Neural-network predictions for materials that may not exist (not first-principles results).

When a Hf atom occupying a Ti lattice site in monoclinic Pb4TiO6 (space group Cc) is calculated with an ML model of the study of a defect (r2SCAN, against HSE06's band edges) (remark: further charges may be stable), the E_f(defect) at EF = (EV + EC)/2 for the most favorable chemical potentials is 0.3 eV. When CaLa4YGaSiC2 (space group Cmm2) is calculated with ML-DFT (r2SCAN), the ΔHf is -0.4 eV/atom. When the HgxCd1−xS (x = 0.375)–AlAs1−xSbx (x = 0.75) heterointerface grown on In0.25Al0.75As(001) is calculated with ML-HSE06+SOC (remark: this method failed a lab check), the conduction band offset ΔEc (positive if lower in Hg0.375Cd0.625S) is 1.1 eV. When Ge11H22Ba2S4 (space group P21) is calculated with ML-r2SCAN+rVV10, the effective mass of electrons is 1.3 m0. When rhombohedral Rb3SiAg2Au3Se6 (space group R-3c) is calculated with ML-r2SCAN+rVV10, the bulk modulus B is 24 GPa. When lead sulfide (100) on top of BaAgSb(10-10) is calculated with ML-r2SCAN+rVV10 with HSE06 band edges, the valence band offset ΔEv (positive if lower in BaAgSb) is -1.1 eV. When Fd-3m TiW(100) [bcc (100)] on Pm-3m BaZrO3(100) is calculated with ML-r2SCAN+rVV10 with HSE06 band edges (remark: this method failed a lab check), the n-SBH is 0.8 eV. We ran ML-r2SCAN with hybrid band edges on the a-B0.8Si0.2O1.6–silicon interface (remark: a learned potential made the glass; this method failed a lab check) and found that its CBO (B0.8Si0.2O1.6 relative to Si) is 3.6 eV. When LiZn(110) deposited on silicon(100) is calculated with ML-r2SCAN+rVV10 with HSE06 band edges (remark: this method failed a lab check), the n-SBH is 0.5 eV. When the AgMg(110)/Mg-terminated potassium magnesium fluoride (001) interface is calculated with ML-r2SCAN+rVV10 with HSE06 band edges, the n-SBH is 3.2 eV. We ran ML-r2SCAN+rVV10 on orthorhombic K2ZrAs2 (space group Ibam) and found that its effective mass (holes) is 0.6 m0. We ran ML-DFT (r2SCAN) on orthorhombic Ba9Hf6Ir2W2 (space group Amm2) and found that its shear modulus of elasticity is 10 GPa.